ML-GGA-PBEsol predicts that hexagonal Zr4BSb3(11-28) surface (space group P63/mmc, #194) has a work function of 4.06 eV.
ML-r2SCAN+rVV10 predicts that trigonal C16H26N2O7 (space group P-3m1, #164) has a hole mass of 11.2 m_e.
ML-r2SCAN+rVV10 with HSE06 band edges gives the Mo(110) [Im-3m]/Cu2ZnGeS4(001) [I-42m] interface (remark: this method failed a lab check) an electron barrier of 0.97 eV.
ML-HSE predicts that Ge replacing As (Ge_{As}) in tetragonal MgAs2 (space group I4122, #98) (remark: further charges may be stable) has a transition level above valence band (0/-1) of 0.59 eV.
ML-r²SCAN gives tetragonal CdSb2O4 (space group P42/mbc, #135) a mean electron mass of 1.12 m_e.
ML-r²SCAN predicts that monoclinic MgCdAlSe3 (space group Cm, #8) (at 300 K) has an isotopically pure lattice thermal conductivity of 5.4 W/(m K).
ML-r²SCAN gives tetragonal ordered Al1.25In3.75Sn3 (space group P4/mmm, #123) a plasma frequency of 6.34 eV.
ML-r2SCAN+rVV10 predicts that orthorhombic LaAuSb (space group Fddd, #70) has an estimated band gap of 0.00 eV.
ML-r²SCAN gives rhombohedral Pr2Ir3Ta(11-23) surface (space group R-3m, #166) a surface energy of 1.64 J/m2.
ML-r2SCAN+rVV10 predicts that the LaOBr(001) (matlockite structure)/Cd(0001) interface (remark: this method failed a lab check) has a work of separation of 0.27 J/m².
ML-r²SCAN predicts that monoclinic ordered W0.5Mo1.5N3 (space group Cm, #8) has a shear modulus of 177 GPa.
ML-r2SCAN with HSE06 band edges gives F replacing O (F_{O}) in rhombohedral CaSc2TiO6 (space group R3, #146) (in the growth that favours it most) (remark: further charges may be stable) a formation energy with Fermi level in mid gap of -1.12 eV.
ML-r2SCAN+rVV10 gives triclinic Bi24NiSb7S48(101) surface (space group P1, #1) a surface energy of 0.37 J/m2.
ML-r2SCAN+rVV10 with HSE06 band edges gives monolayer BiOI in contact with NbS2 (remark: this method failed a lab check) an electron barrier of 1.31 eV.
ML-r²SCAN gives monoclinic TeSe4 (space group Cc, #9) an energy of formation of 0.06 eV/atom.
ML-r²SCAN predicts that Mo2B on 3C-SiC(110) has an interface energy of 2.69 J/m².